# Estimates from a network trained on simulations for known or invented materials (not simulated directly)

Task: estimate the ML-r2SCAN result for a neutral O vacancy in Zn2Ni9O13 [C2/m] (O-rich).
Answer: formation energy 2.37 eV

Task: estimate the ML-RPBE result for the AlZn₂Ag₂(1 1 2) surface [C2/c, monoclinic].
Answer: adsorption energy of O by RPBE -0.36 eV

Task: estimate the ML-HSE06 with spin–orbit coupling result for AlAs0.5P0.5/MgS on In0.25Ga0.75As(001) (remark: this method failed a lab check).
Answer: hole barrier from the first layer into the second 2.03 eV

Q: What does ML-r2SCAN give for Zr₆Na₂O₁₃ [C2/m, monoclinic] (remark: without LO-TO splitting)?
A: The highest zone-center phonon frequency is 836 cm⁻¹.

Q: What does ML-BEEF-vdW, on RPBE's structures give for the GaIn₂Hf₃(1 2 1) surface [Pmm2, orthorhombic]?
A: The adsorption energy of H by BEEF-vdW is -0.86 eV.

Task: estimate the ML-HSE06 result for substitutional Sb on the As site in PtSi₃As₂ [P1, triclinic] (remark: further charges may be stable).
Answer: transition level above valence band (0/-1) 0.95 eV

Q: What does ML-r2SCAN give for a crystalline TiV/a-Al₂O₃ stack, with 7 O/nm² at the interface (remark: a learned potential made the glass)?
A: The unrelaxed work of separation is 2.15 J/m².

Q: What does ML-r2SCAN+rVV10 give for the ScRh₃ (111)/Nb₂Se (001) interface (remark: this method failed a lab check)?
A: The work of separation is 2.48 J/m².

Task: estimate the ML-r2SCAN with hybrid band edges result for the a-Y₀.₈Ta₀.₂O₁.₇/4H-SiC insulator-semiconductor interface (remark: a learned potential made the glass; this method failed a lab check).
Answer: electron barrier 0.15 eV

Task: estimate the ML-r2SCAN result for the CoAs(2 1 0) surface [Pnma, orthorhombic].
Answer: adsorption energy of H by r2SCAN -0.19 eV

Task: estimate the ML-r2SCAN result for the Ti₆N₇(01-13) surface [P-3m1, trigonal].
Answer: surface energy 1.48 J/m²

Q: What does ML-HSE06 give for CsC₄O₃N₂H₄Cl [P-1, triclinic]?
A: The electronic permittivity is 2.53.

Task: estimate the ML-r2SCAN result for InAuCa [Fm-3m, cubic].
Answer: predicted band gap 0.00 eV

Task: estimate the ML-r2SCAN+U result for K3MgMn2F9 [P-3m1].
Answer: predicted band gap 4.50 eV

Q: What does ML-r2SCAN+rVV10 with HSE06 band edges give for substitutional Co on the Mg site in ZnMgY₂Te₅ [Cmc2₁, orthorhombic] (remark: further charges may be stable)?
A: The transition level above valence band (0/-1) is 0.90 eV.

Task: estimate the ML-r2SCAN result for BaSrY2S5 [Pnma].
Answer: mean electron effective mass 0.60 electron masses